A fitted model's guesses for possibly hypothetical materials:

1. Ba5In21Sn16Pt2 (Imm2): ML-r²SCAN permittivity at 633 nm (ε2) 29.5
2. Nb5ZnSn4 (P4/mmm): ML-r²SCAN permittivity at 633 nm (ε2) 19.2
3. MoSrSb (F-43m): ML-r²SCAN permittivity at 633 nm (ε2) 11.1
4. Ca2AgF (P2_1/m): ML-r²SCAN permittivity at 633 nm (ε2) 7.3
5. La2CuAu3Co4 (Cmme): ML-r²SCAN+rVV10 permittivity at 633 nm (ε2) 21.7
6. Eu2AuSn3 (Fmmm): ML-r²SCAN permittivity at 633 nm (ε2) 21.7
7. Hf6In2Sb2P3 (P31m): ML-r²SCAN permittivity at 633 nm (ε2) 18.6
8. Mg2Fe2Cu (P4/mbm): ML-r²SCAN permittivity at 633 nm (ε2) 20.5
9. Y12In3Si4Ir3Pd3Rh6 (I4mm): ML-r²SCAN permittivity at 633 nm (ε2) 16.6
10. Pt4Ni5 (I4/mmm): ML-r²SCAN permittivity at 633 nm (ε2) 22.3
11. AlPd5Te (P4/mmm): ML-r²SCAN permittivity at 633 nm (ε2) 24.2
12. LaVCoGe2 (Pm): ML-r²SCAN permittivity at 633 nm (ε2) 19.6